Approximate values from a learned model for known or invented materials

When Mg vacancy diffusion in hexagonal HoMgIn (P-62m, No. 189) (path: the easiest) is calculated with ML-r2SCAN on a learned potential's paths, the migration energy is 1.04 eV.

When Se migration by the vacancy mechanism in Lu4Hf3Se12 (C2/m) (charge: 2, path: the easiest) is calculated with ML-r2SCAN+rVV10 on a learned potential's paths, the migration energy is 1.81 eV.

When Al migration by the interstitial mechanism in MgAl2 (I41/amd) (path: the easiest) is calculated with ML-r2SCAN on a learned potential's paths, the migration energy is 0.12 eV.

When Sr vacancy diffusion in monoclinic SrCaSc₂O₅ (P2₁/m, No. 11) (ion charge: -1, path: the easiest) is calculated with ML-HSE06 on a learned potential's paths, the migration energy is 1.60 eV.

When Li migration by the interstitial mechanism in LiBTe2 (I-42d) (charge: 1, path: the easiest) is calculated with ML-HSE06 on a learned potential's paths, the migration energy is 0.11 eV.

When Cs vacancy diffusion in orthorhombic Cs₂S₃ (dicesium trisulfide) (Cmc2₁, No. 36) (ion charge: 1, path: the easiest) is calculated with ML-HSE06 on a learned potential's paths, the migration energy is 0.28 eV.

We ran ML-r2SCAN on a learned potential's paths on Si vacancy diffusion in orthorhombic Zr₅Si₆ (Cmmm, No. 65) (path: the easiest) and found that its migration energy is 0.59 eV.

We ran ML-HSE06 on a learned potential's paths on O hopping between interstitial positions in rhombohedral Ac₃YO₆ (R-3, No. 148) (ion charge: -2, path: the easiest) and found that its migration energy is 1.07 eV.

We ran ML-HSE06 on a learned potential's paths on P vacancy diffusion in monoclinic Mg₁₁CdP₄N₄ (Cm, No. 8) (ion charge: 2, path: the easiest) and found that its migration energy is 1.53 eV.

When O hopping between interstitial positions in hexagonal LiTi₃O₂ (P6₃/mmc, No. 194) (path: the easiest) is calculated with ML-r2SCAN on a learned potential's paths, the migration energy is 1.46 eV.

We ran ML-HSE06 on a learned potential's paths on Au hopping between interstitial positions in rhombohedral TiAuGa (R3m, No. 160) (path: the easiest) and found that its migration energy is 0.61 eV.

We ran ML-r2SCAN+rVV10 on a learned potential's paths on Ta hopping between interstitial positions in monoclinic CsBaTaSe₄ (P2₁/m, No. 11) (ion charge: 2, path: the easiest) and found that its migration energy is 0.77 eV.

We ran ML-r2SCAN on a learned potential's paths on Sr vacancy diffusion in cubic Sr₂ZrHfO₆ (Fm-3m, No. 225) (ion charge: 2, path: the easiest) and found that its migration energy is 3.28 eV.

When Re vacancy diffusion in orthorhombic Na₂LaReN₄ (Pmn2₁, No. 31) (ion charge: 2, path: the easiest) is calculated with ML-HSE06 on a learned potential's paths, the migration energy is 2.13 eV.

We ran ML-r2SCAN+U on a learned potential's paths on Co migration by the vacancy mechanism in Cs3V5CoO12 (F-43m) (charge: 3, path: the easiest) and found that its migration energy is 1.58 eV.

When Ge vacancy diffusion in hexagonal Ti₂Ge (P6₃/mmc, No. 194) (path: the easiest) is calculated with ML-r2SCAN on a learned potential's paths, the migration energy is 1.72 eV.